Note: every value here is a machine-learned estimate of the named method's result; none was calculated or measured. Some random noise has been added.

Note that the ML-HSE06 interstitial trapping energy for silicon containing one Sc atom in an interstitial position attached to the Se2V complex (remark: all defects neutral) is 2.4 eV.
Result for a pair of adjacent defects in SiGe, ordered as zinc blende (the real alloy is random) comprising substitutional Ga on the Ge site and W substituting for Si, ML-HSE06 level, pair binding energy (neutral charge states, negative if unbound): about -0.1 eV.
If you need the complex binding energy (sum of the two neutral formation energies minus that of the neutral pair) for an extra Zr atom between lattice sites immediately neighbouring a single P atom replacing Ge in germanium, ML-HSE06 gives 0.9 eV.
We consider one Ta atom in an interstitial position attached to the dopant-decorated vacancy In3V in Ge (Fd-3m) (remark: all defects neutral), for which the ML-HSE06 binding energy of the added interstitial is about 2.1 eV.
The value we adopt for the ML-HSE06 binding energy of the added interstitial of a complex of one vacancy and four N on adjoining lattice sites in germanium with the Na_i defect attached (remark: all defects neutral) is 3.33 eV.
For silicon with one W atom in place of a host Si atom sitting right next to an extra O atom between lattice sites, we find the ML-HSE06 binding energy (neutral pair relative to its separate neutral parts, positive if bound) to be 0.34 eV.
Entry for an interstitial Cl atom attached to a vacant site bordered by two Se in substitutional positions in germanium: ML-HSE06 neutral-interstitial binding energy = about 2.91 eV.
Applied to the nearest-neighbour pair of an extra Fe atom between lattice sites and P substituting for Si in Si (Fd-3m), ML-HSE06 gives the defect binding energy (pair and separate parts all uncharged, positive means bound) as 0.50 eV.
